Values estimated by a neural network for known or invented materials (not first-principles results)

ML-r2SCAN+rVV10 with HSE06 band edges run on Si3Ge(112) [diamond structure (110)] covered by Ti8C5(01-12) (remark: this method failed a lab check) finished: electron barrier = 0.32 eV
ML-r2SCAN+rVV10 with HSE06 band edges run on BaPtO3(110) [Cmcm] covered by Hf2Si(101) (remark: this method failed a lab check) finished: electron barrier = 1.46 eV